Predictions of a model fitted to DFT for materials that may not exist (not calculations)

With ML-r2SCAN+rVV10 with HSE06 band edges, we obtain for the Zr_La defect in La3CuGeSe7 (space group No. 173) (remark: further charges may be stable) a transition level above valence band (+1/0) of 1.6 eV.
Calculations on a vanadium self-interstitial in Li2VO(P2O7) (space group No. 14) with ML-r2SCAN with HSE06 band edges (remark: further charges may be stable) yield a transition level above valence band (+1/0) of 2.8 eV.
With ML-DD-RSH-CAM, we obtain for the V_S defect in BaCuNbS3 (space group No. 63) (remark: further charges may be stable) a transition level above valence band (+1/0) of 0.6 eV.
With ML-HSE06, we obtain for the Cl_O defect in Sr8Ca7HgO16 (space group No. 69) (remark: further charges may be stable) a transition level above valence band (+1/0) of 3.3 eV.
With ML-r2SCAN with HSE06 band edges, we obtain for P vacancy in NaLiBeCdP2 (space group R-3c) (remark: further charges may be stable) a transition level above valence band (+1/0) of 1.2 eV.
With ML-HSE06, we obtain for the Pm_Cd defect in Mg2HgCdSe4 (space group No. 121) (remark: further charges may be stable; 4f levels left out) a transition level above valence band (+1/0) of 2.0 eV.
With ML-HSE06, we obtain for the Nd_Tb defect in BaTbAgTe3 (space group No. 63) (remark: further charges may be stable; 4f levels left out) a transition level above valence band (+1/0) of 0.0 eV.
With ML-r2SCAN with HSE06 band edges, we obtain for Te on I's site in Au3P4S3I3 (space group Pnma) (remark: further charges may be stable) a transition level above valence band (+1/0) of 0.4 eV.
Calculations on the Sn_i defect in Cs2Zn3SnP4 (space group No. 21) with ML-HSE06 (remark: further charges may be stable) yield a transition level above valence band (+1/0) of 0.8 eV.
Calculations on the C_O defect in selenium trioxide (space group No. 167) with ML-r2SCAN with HSE06 band edges (remark: further charges may be stable) yield a transition level above valence band (+1/0) of 2.3 eV.
Calculations on the F_i defect in PdInF5 (space group No. 14) with ML-r2SCAN with HSE06 band edges (remark: further charges may be stable) yield a transition level above valence band (+1/0) of 0.7 eV.
Calculations on the Se_Hg defect in Nd2Mg2HgSe6 (space group No. 156) with ML-r2SCAN+rVV10 with HSE06 band edges (remark: further charges may be stable; 4f levels left out) yield a transition level above valence band (+1/0) of 0.5 eV.
With ML-HSE06, we obtain for interstitial H in SrTiSiO5 (space group C2/c) (remark: further charges may be stable) a transition level above valence band (+1/0) of 3.9 eV.
With ML-HSE06, we obtain for a vanadium dopant on a scandium site in BiSc(GdO3)2 (space group No. 148) (remark: further charges may be stable) a transition level above valence band (+1/0) of 1.7 eV.
Calculations on the Mn_Mg defect in magnesium metasilicate (space group No. 148) with ML-r2SCAN with HSE06 band edges (remark: further charges may be stable) yield a transition level above valence band (+1/0) of 3.0 eV.
With ML-HSE06, we obtain for N on O's site in ZnCdO2 (space group R-3m) (remark: further charges may be stable) a transition level above valence band (+1/0) of 0.7 eV.
With ML-HSE06, we obtain for Br on Te's site in La2Te3 (space group Pnma) (remark: further charges may be stable) a transition level above valence band (+1/0) of 0.7 eV.
Calculations on the V_F defect in SnTiF6 (space group No. 166) with ML-HSE06 (remark: further charges may be stable) yield a transition level above valence band (+1/0) of 2.9 eV.
Calculations on the V_O defect in Ca3YO4 (space group No. 162) with ML-HSE06 (remark: further charges may be stable) yield a transition level above valence band (+1/0) of 0.6 eV.
Calculations on the O_i defect in Mg32CrV7O40 (space group No. 10) with ML-r2SCAN with HSE06 band edges (remark: further charges may be stable) yield a transition level above valence band (+1/0) of 0.3 eV.
Calculations on the Mg_i defect in CaMg(TiO3)2 (space group No. 148) with ML-r2SCAN with HSE06 band edges (remark: further charges may be stable) yield a transition level above valence band (+1/0) of 4.5 eV.
Calculations on the Gd_Zn defect in Cd3ZnTe4 (space group No. 215) with ML-HSE06 (remark: further charges may be stable; 4f levels left out) yield a transition level above valence band (+1/0) of 1.7 eV.
With ML-r2SCAN with HSE06 band edges, we obtain for the Ca_i defect in calcium sulfate (space group No. 88) (remark: further charges may be stable) a transition level above valence band (+1/0) of 5.1 eV.
Calculations on the P_C defect in strontium carbide (space group No. 15) with ML-r2SCAN with HSE06 band edges (remark: further charges may be stable) yield a transition level above valence band (+1/0) of 2.7 eV.
Calculations on the Nb_Sn defect in SnGeSe2 (space group No. 160) with ML-DD-RSH-CAM (remark: further charges may be stable) yield a transition level above valence band (+1/0) of 0.1 eV.
With ML-DD-RSH-CAM, we obtain for the Sb_O defect in Mg3H4O (space group No. 156) (remark: further charges may be stable) a transition level above valence band (+1/0) of 3.5 eV.
Calculations on Y on Ca's site in CaIn2O4 (space group P4122) with ML-PBE0 (remark: further charges may be stable) yield a transition level above valence band (+1/0) of 3.5 eV.
Calculations on Se on Sb's site in K3Sb (space group Fm-3m) with ML-r2SCAN+rVV10 with HSE06 band edges (remark: further charges may be stable) yield a transition level above valence band (+1/0) of 1.5 eV.
With ML-r2SCAN with HSE06 band edges, we obtain for O vacancy in SeO2 (space group Fdd2) (remark: further charges may be stable) a transition level above valence band (+1/0) of 1.7 eV.
Calculations on the H_i defect in Li4BiInO6 (space group No. 5) with ML-r2SCAN with HSE06 band edges (remark: further charges may be stable) yield a transition level above valence band (+1/0) of 2.9 eV.
Calculations on the O_i defect in silver metaphosphate (space group No. 2) with ML-HSE06 (remark: further charges may be stable) yield a transition level above valence band (+1/0) of 0.5 eV.
Calculations on the C_O defect in PbTi2O6 (space group No. 12) with ML-r2SCAN with HSE06 band edges (remark: further charges may be stable) yield a transition level above valence band (+1/0) of 2.2 eV.